Estimated by a model fitted to DFT

When the H_i-Zr_In associate in CuAu-type InGaAs2 (modeled as an ordered alloy) is calculated with surrogate DFT-HSE06, the binding energy Eb (neutral pair from neutral constituents, positive if bound) is 0.08 eV.
When molybdenum-vacancy-assisted migration of molybdenum-site boron in Mo is calculated with estimated DFT-r2SCAN, the migration barrier is 1.41 eV.
We ran surrogate DFT-r2SCAN on gallium-vacancy-assisted migration of gallium-site nickel in GaAs (gallium arsenide) (q = -2) and found that its migration barrier is 2 eV.
We ran ML-DFT-r2SCAN on Ge migration by the interstitial mechanism in Al2O3 (space group C2/m) (θ-phase, charge +2) and found that its migration barrier is 0.85 eV.
We ran ML-estimated DFT-HSE06 on the Nb_Si-As_Si associate in 4H-SiC (space group P63mc) and found that its binding energy Eb (As_Si^+ + Nb_Si^+ -> (As_Si–Nb_Si)^2+, positive if bound) is -0.43 eV.
When In on Sn's site next to Ta on Sn's site in alpha-SnO (space group P4/nmm) is calculated with ML-DFT-HSE06, the binding energy Eb (neutral pair from neutral constituents, positive if bound) is 0.87 eV.
When K on Hf's site next to Ni on Hf's site in monoclinic HfO2 (space group P21/c) is calculated with surrogate DFT-HSE06, the binding energy Eb (K_Hf^3- + Ni_Hf^2- -> (K_Hf–Ni_Hf)^5-, positive if bound) is -0.55 eV.
We ran estimated DFT-HSE06 on Be on Si's site next to interstitial C in alpha-quartz SiO2 (space group P3221) (remark: shallow levels aren't counted) and found that its (2+/+) CTL above the VBM is 0.66 eV.